Approximate values from a learned model for real and hypothetical materials

We ran ML-r²SCAN on orthorhombic B₃CoFe₅ (Fmm2, no. 42) and found that its B0 is 233 GPa.